| Crystal | Space group | System | Theory | Remark | Result |
|---|---|---|---|---|---|
| crystalline Nb<sub>3</sub>Ir on top of a-HfO<sub>2</sub> | - | - | ML-r²SCAN | a learned potential made the glass; this method failed a lab check | effective work function 3.91 eV |
| α-Ta | - | dilute Nb dopant | ML-r²SCAN | - | heat of solution from its element 0.06 eV |
| CoRh (12-32) | R-3m, No. 166 | - | ML-r²SCAN | - | adsorption energy of NH3 by r2SCAN -0.92 eV |
| C8H8AgF3N4O3Se | P-1 | - | ML-r2SCAN+rVV10 | - | mean electron mass 6.0 m_e |
| melt-quenched amorphous GeAlON (22.8 at.% Ge, 15.2 at.% Al, 49.7 at.% O and 12.4 at.% N) | - | - | ML-r²SCAN | a learned potential made the glass | formation energy -2.13 eV/atom |
| In<sub>x</sub>Al<sub>1−x</sub>Sb (x = 0.1875)/In<sub>x</sub>Al<sub>1−x</sub>As (x = 0.4375) heterojunction, pseudomorphic on GaSb(001) | - | - | ML-HSE06 + spin-orbit coupling | this method failed a lab check | electron barrier from the first layer into the second -0.72 eV |
| crystalline Mo<sub>3</sub>YN<sub>4</sub> on top of a-Al<sub>2</sub>O<sub>3</sub>, with 7 interfacial O atoms per nm² | - | - | ML-r²SCAN | a learned potential made the glass; this method failed a lab check | effective work function 5.17 eV |
| NaPt<sub>2</sub>S<sub>3</sub> | P6<sub>3</sub>mc, No. 186 | - | ML-HSE06 | - | predicted band gap 2.01 eV |
| amorphous Zr64La36 oxynitride with 15% N | - | - | ML-r2SCAN with HSE06's shift | a learned potential made the glass; this method failed a lab check | predicted Tauc gap 3.76 eV |
| ZnO/In<sub>0.375</sub>Al<sub>0.1875</sub>Ga<sub>0.4375</sub>N heterojunction, pseudomorphic on GaN(10−10) | - | - | ML-HSE06 + spin-orbit coupling | this method failed a lab check | electron barrier from the first layer into the second -0.32 eV |
| melt-quenched amorphous strontium indium bismuth zinc oxide (In/(Sr+In+Bi+Zn) = 0.22, Bi/(Sr+In+Bi+Zn) = 0.18, Zn/(Sr+In+Bi+Zn) = 0.06) | - | - | ML-r2SCAN with HSE06's shift | a learned potential made the glass; this method failed a lab check | predicted Tauc gap 3.09 eV |
| SrZnHfN | C2/m, No. 12 | - | ML-r²SCAN | - | phonon-limited resistivity at 300 K 51 μΩ cm |
| Al<sub>2</sub>O<sub>3</sub> | R-3c, No. 167 | substitutional Sr impurity at the Al site (Sr<sub>Al</sub>) | ML-r²SCAN | further charges may be stable | transition level above valence band (+1/0) 0.95 eV |
| Li4MgZn3N4 | P-43m | neutral N vacancy, N-rich | ML-r²SCAN | - | defect formation energy 2.74 eV |
| MgSi<sub>2</sub> (001) | Ccce, No. 68 | - | ML-r²SCAN | - | work function 4.14 eV |
| Hf2WB4N | R-3m | - | ML-r²SCAN | - | shear modulus 214 GPa |
| AgC<sub>6</sub>O<sub>2</sub>N<sub>2</sub>H<sub>5</sub>S | P2<sub>1</sub>/c, No. 14 | - | ML-r²SCAN | - | electronic permittivity by r2SCAN 3.38 |
| NbIrMn2O6 | Fm-3m, #225 | - | ML-HSE06 | - | electronic permittivity 6.31 |
| YSc<sub>6</sub>Mg (20-21) | P-6m2, No. 187 | - | ML-r²SCAN | - | work function 3.33 eV |
| ZnCdSiO<sub>4</sub> (110) | Cmcm, No. 63 | from the bulk band edges | ML-r2SCAN+U | - | ionization energy 6.50 eV |
| Cd3Te2Se | Cc | - | ML-r2SCAN+rVV10 | without LO-TO splitting | top optical phonon 180 cm-1 |
| AlNb3O9 | Pmc21 | interstitial Cl | an ML model of the study of a defect (r2SCAN, against HSE06's band edges) | further charges may be stable | defect's formation energy in mid-gap, under the growth that favours it 2.20 eV |
| melt-quenched amorphous hafnium silicon zirconium oxide (Hf<sub>0.64</sub>Si<sub>0.26</sub>Zr<sub>0.1</sub>O<sub>2</sub>) | - | - | ML-r2SCAN+rVV10 | a learned potential made the glass | Young's modulus 121 GPa |
| In0.5Al0.3125Ga0.1875As/Si0.3125Ge0.5625Sn0.125 on InP(001) | - | - | ML-HSE06 + spin-orbit coupling | this method failed a lab check | hole barrier from the first layer into the second -0.65 eV |